# Learned estimates of DFT results for real and hypothetical materials (not first-principles results)

Q: What does ML-DFT-HSE06 give for the Pb₃Ca₂O₈ (202̄5) surface in R3̄m (from the bulk band edges)?
A: The ionization energy is 7.35 eV.

Task: estimate the ML-r²SCAN+rVV10 result for Nb₃P₂C₄ in P3̄m1.
Answer: E_f -0.38 eV per atom

Q: What does ML-DFT-r2SCAN give for GaNd₄SbS₉ in Aea2?
A: The ion-clamped dielectric constant (r²SCAN) is 6.96.

Task: estimate the ML-r²SCAN on a learned potential's paths result for O migration by the vacancy mechanism in C3H9O3NS in P212121 (charge: -2, path: the easiest).
Answer: barrier height for migration 0.97 eV

Q: What does an ML model of a dielectric-dependent hybrid+SOC give for the junction between BiScO₃ and Ca₀.₅Pb₀.₅Hf₀.₂₅Sn₀.₇₅O₃ on SrTiO₃(001) (remark: this method failed a lab check)?
A: The CBO (Ca₀.₅Pb₀.₅Hf₀.₂₅Sn₀.₇₅O₃ − BiScO₃) is 0.53 eV.

Task: estimate the ML-DFT-HSE06 result for MgCeSr₃S₆ in R3c.
Answer: predicted energy band gap 2.24 eV

Q: What does an ML model of a dielectric-dependent hybrid+SOC give for β-AlGaO3/β-Al1.5Ga0.5O3 on β-Al0.5Ga1.5O3(−201) (remark: this method failed a lab check)?
A: The VBO (β-AlGaO₃ − β-Al₁.₅Ga₀.₅O₃) is 0.19 eV.

Task: estimate the ML-r²SCAN+rVV10 result for RhIr₃Bi₂TaSe₈ in P1.
Answer: predicted energy band gap 0.00 eV

Task: estimate the ML-r²SCAN+rVV10 result for UYSe₄ in C2/m.
Answer: m_h 1.52 m0

Q: What does ML-r²SCAN and r²SCAN+rVV10 give for CeTlP₂Se₆ in P2₁/c?
A: The static dielectric constant is 13.8.

Task: estimate the ML-HSE06+SOC result for the junction between InAlP (In content 75%) and In₀.₆₈₇₅Al₀.₃₁₂₅As₀.₃₇₅P₀.₆₂₅ on GaSb(110) (remark: this method failed a lab check).
Answer: CBO (In₀.₆₈₇₅Al₀.₃₁₂₅As₀.₃₇₅P₀.₆₂₅ − In₀.₇₅Al₀.₂₅P) -0.05 eV

Q: What does ML-DFT-r2SCAN give for AlPd₃B₃ in Cmcm?
A: The predicted energy band gap is 0.00 eV.

Task: estimate the ML-r²SCAN+rVV10 result for monoclinic Sc₂Si₂O₇ (010) grown on cubic KCl (100) (remark: this method failed a lab check).
Answer: work of separation 0.77 J/m²

Q: What does ML-r²SCAN+rVV10 give for amorphous Ge26Ga17Te57 (remark: a learned potential made the glass)?
A: The E is 27.3 GPa.

Task: estimate the ML-HSE06+SOC result for the junction between ZnCdSe (Zn content 18.75%) and Al₀.₆₂₅Ga₀.₃₇₅As₀.₉₃₇₅Sb₀.₀₆₂₅ on InP(001) (remark: this method failed a lab check).
Answer: VBO (Zn₀.₁₈₇₅Cd₀.₈₁₂₅Se − Al₀.₆₂₅Ga₀.₃₇₅As₀.₉₃₇₅Sb₀.₀₆₂₅) -0.72 eV

Q: What does ML-DFT-r2SCAN give for Pt₉Fe₂Ta in P4/mmm?
A: The B_0 is 256 GPa.

Q: What does ML-r²SCAN+rVV10 give for tetragonal Rb₂HgO₂ (101) grown on cubic SrTe (100) (remark: this method failed a lab check)?
A: The work of separation is 0.39 J/m².

Q: What does ML-r²SCAN and r²SCAN+rVV10 give for BeMg₄Te₅ in I4̄?
A: The static dielectric constant is 7.7.

Q: What does ML-r²SCAN+rVV10 give for ordered AlSb₀.₂₅P₀.₇₅ in Pmn2₁?
A: The B_0 is 81 GPa.

Q: What does ML-DFT-r2SCAN give for Ti2CoSi9Mo3 in I4/mmm?
A: The plasma energy ħω_p is 2.69 eV.

Task: estimate the ML-DFT-r2SCAN result for Mo₁₀Pb₉CaO₄₀ in I4̄.
Answer: ion-clamped dielectric constant (r²SCAN) 4.53

Q: What does ML-DFT-r2SCAN give for Ti3Ag on amorphous ZrO2 with 7 O/nm² between them (remark: a learned potential made the glass; this method failed a lab check)?
A: The effective gate work function φ_m,eff is 3.67 eV.

Task: estimate the ML-DFT-r2SCAN result for Be₂CuBS₄ in Pmn2₁.
Answer: static dielectric constant 7.8

Q: What does ML-r²SCAN+U+rVV10 give for PuK₂CsCl₆ in R3?
A: The m_h is 48 m0.